Estimates, from a fitted model

For each compound: ML-estimated Debye temperature [K]; ML-estimated melting point [K]; ML-estimated volume per atom [Å³]; ML-estimated heat of formation [eV per atom]; ML-estimated thermal conductivity k [W/(m K)]
C2NiZr 622 2068 10.85 -0.49 20
Ga0.33Pd0.67Te2 198 933 26.1 -0.34 6.2
Y3CoNi2Ge2Pt4 274 1517 16.92 -0.83 9
VCo2Cu 486 1520 11.48 -0.08 41
MgBi0.75Sb0.25Pd1.25 200 1101 19.95 -0.56 18
Yb4Cu7Rh6O22 345 1565 10.99 -1.57 3.7
SrMg2V2O8 494 1538 12.19 -2.88 2.6
As3Pd7 202 1168 15.22 -0.41 10
Y4Ag16F33 213 878 14.89 -2.15 0.76
GdAl 284 1540 24.3 -0.48 10
Cr4Hg2O 295 1288 14.56 -0.39 3.4
Y0.45Ca0.55MnO3 578 1915 10.72 -2.78 2.7
Ni3As3Au2 229 1050 15.00 -0.17 13
Sr3TiNiS6 298 1525 22.2 -1.79 0.8
Pd0.12Rh0.88 449 2032 13.88 0.00 130
YbGaSb 208 1231 25.3 -0.77 7.5
Sr5BaO6 388 2411 17.68 -3.02 2.9
CsOs2As2 [I4/mmm] 202 1633 23.6 -0.23 7.0
Dy3Gd0.8Al0.2N0.94O0.055 251 1731 24.0 -0.86 4.2
Zr0.99Ti0.01 282 1946 23.3 -0.06 20
La3Ni19In4Si10 363 1549 14.25 -0.55 14
Ca0.75Sr0.25Pd3P 238 1460 17.00 -0.85 16
LaRuSn 239 1668 23.7 -0.62 5.8
TaNb3Ga3Cu2 362 1594 15.43 -0.30 20
FeTe0.96H12C26Se11.04O2F4 205 600 15.16 -0.02 2.3
SrPdSe2 [Cmcm] 209 1330 24.9 -1.23 1.6
Ce3Pd4Sb4 230 1634 23.0 -1.05 1.7
Li18V3Ge8B 383 1065 15.60 -0.36 2.1
YCoAsSe [P4/nmm] 297 1608 19.11 -1.16 6.3
Nb0.4Ta0.6 254 2926 18.04 -0.05 49
Mo0.768Ti0.0294Sc0.0026B2 835 2510 8.77 -0.41 45
CaSn0.3In0.7 246 1286 29.5 -0.61 5.6